Estimates, from a fitted model

Columns: ML-estimated bandgap [eV]; ML-estimated thermal conductivity [W/(m K)]; ML-estimated formation enthalpy [eV/atom]; ML-estimated maximum zone-centre phonon frequency [THz]; ML-estimated volume modulus [GPa]
CuHg2AlS4, 1.4 0.95 -0.59 13.4 68
CsNd2AsS5, 2.3 0.85 -1.65 11.7 40
orthorhombic EuZnGeSe4 (Ama2), 2.1 1.15 -1.09 8.32 38
Eu3As4S9, 1.7 1.29 -1.07 11.1 33
CsAg1.7Cu0.3TeS6, 1.9 0.409 -0.33 13.4 21
KNb0.84Ta0.16O3, 3.2 3.10 -2.80 23.2 120
SrCd2ZnSe4, 2.2 0.82 -1.09 6.92 46
Li2Sb15O32, 3.5 3.91 -1.61 24.5 90
Cd2SnI4, 2.1 0.428 -0.58 4.66 17
Bi1.2Sb0.8Sn2O7, 3.0 2.00 -1.68 23.2 130
Ca0.97Y0.03MnO3, 1.5 3.21 -2.59 21.9 180
orthorhombic PrHO2 (Pnma), 4.9 2.75 -2.80 71.2 90
AsOsO, 1.5 14.4 -0.70 17.8 220
Cd0.2Ga0.8Sb0.6Se0.4, 1.0 3.64 -0.40 7.48 57
CsAl3Ni2O7, 3.5 4.13 -2.57 26.1 90
Sr3DyYS6, 2.8 1.19 -2.39 9.84 58